Surrogate-model predictions

orthorhombic CrB (021) with a NaCl-type InTe (111) overlayer | ML-estimated r2SCAN+rVV10 | work of separation: 2.47 J/m^2
Fd-3m LuIr2(111) on C2/c ZnSiO3(100) | ML-estimated r2SCAN+rVV10 (remark: this method failed a lab check: work of separation) | work of separation: 3.44 J/m^2
Fe(110) on Ta-ended Ta2N(10−11) (ε-Fe2N structure) | ML-estimated r2SCAN+rVV10 (remark: this method has passed no lab check, and failed one on pairs that react) | work of separation: 4.91 J/m^2
Co (0001)/N-ended antiperovskite-type Ti$_{3}$AlN (001) | ML-estimated r2SCAN+rVV10 (remark: this method has passed no lab check, and failed one on pairs that react) | work of separation: 3.48 J/m^2
P-3m1 SnSe2(0001) on Pmn21 Ag3PS4(010) | ML-estimated r2SCAN+rVV10 | work of separation: 0.28 J/m^2
cubic HoTl (100) with a hexagonal NbN (10$\bar{1}$0) overlayer | ML-estimated r2SCAN+rVV10 | work of separation: 3.21 J/m^2
tetragonal CoGa$_{3}$ (111) with a hexagonal Pt$_{2}$B (0001) overlayer | ML-estimated r2SCAN+rVV10 | work of separation: 3.28 J/m^2
P3121 IrGe4(10-10) on Pnnm Bi2O2S(110) | ML-estimated r2SCAN+rVV10 (remark: this method failed a lab check: work of separation) | work of separation: 0.84 J/m^2
P6/mmm VB2(10-12) on P4/mbm YB4(100) | ML-estimated r2SCAN+rVV10 | work of separation: 2.69 J/m^2
cubic perovskite RbCaF$_{3}$ (110) with a rhombohedral ZrCl$_{2}$ (0001) overlayer | ML-estimated r2SCAN+rVV10 | work of separation: 0.19 J/m^2
B3 AlSb (111)B with a cubic Laves phase LuIr$_{2}$ (111) overlayer | ML-estimated r2SCAN+rVV10 (remark: this method failed a lab check: work of separation) | work of separation: 2.51 J/m^2
Al (001)/SiC (110) (zinc blende type) | ML-estimated r2SCAN+rVV10 (remark: this method failed its lab check) | work of separation: 2.58 J/m^2
tetragonal FePt (101) with a fluorite-type PtIn$_{2}$ (111) overlayer | ML-estimated r2SCAN+rVV10 | work of separation: 2.3 J/m^2
Cmcm YSi(001) on Fm-3m HfB12(100) | ML-estimated r2SCAN+rVV10 | work of separation: 2.97 J/m^2
cubic NaF (100) with an orthorhombic AlTaO$_{4}$ (010) overlayer | ML-estimated r2SCAN+rVV10 | work of separation: 1.02 J/m^2
Fm-3m Au(110) on Immm CsS(101) | ML-estimated r2SCAN+rVV10 (remark: this method failed a lab check: work of separation) | work of separation: 0.64 J/m^2